# A fitted model's guesses for known or invented materials (not first-principles results)

| formula | space group | theory | E$_{form}$ [eV atom⁻¹] |
|---|---|---|---|
| KSi3 | P1 | ML-hybrid DFT (HSE06) | 0.03 |